Ba2P2Mg6 in Ibam, paired P-on-Mg and Mg-on-P antisites, charge: 0; ML-r²SCAN; formation energy of a close antisite pair 2.34 eV
Sr3Ga2 in Pnma, paired Sr-on-Ga and Ga-on-Sr antisites, charge: 0; ML-r²SCAN; formation energy of a close antisite pair 2.10 eV
Cu3AsSe4 in P21/m, paired As-on-Cu and Cu-on-As antisites, charge: 0; ML-r²SCAN; formation energy of a close antisite pair 1.27 eV
Ta2IrN in Cmcm, paired Ir-on-Ta and Ta-on-Ir antisites, charge: 0; ML-r²SCAN; formation energy of a close antisite pair 3.14 eV
Y3ZnIn3Mg2 in P-62m, paired In-on-Mg and Mg-on-In antisites, charge: 0; ML-r²SCAN; formation energy of a close antisite pair 0.78 eV
calcium selenate in Ima2, paired Ca-on-Se and Se-on-Ca antisites, charge: 0; ML-r²SCAN; formation energy of a close antisite pair 5.22 eV
NiInGe in F-43m, paired Ni-on-In and In-on-Ni antisites, charge: 0; ML-r²SCAN; formation energy of a close antisite pair 2.00 eV
Sc30Al6Ag3Ge4Bi2 in P42/mnm, paired Sc-on-Al and Al-on-Sc antisites, charge: 0; ML-r²SCAN; formation energy of a close antisite pair 1.52 eV